Surrogate-model predictions

| compound | functional | remark | work of separation [J/m²] |
|---|---|---|---|
| I4/mmm Pt2Si(101) on P63mc MgTe(11-20) | ML-estimated r²SCAN+rVV10 | this method failed a lab check: work of separation | 1.1 |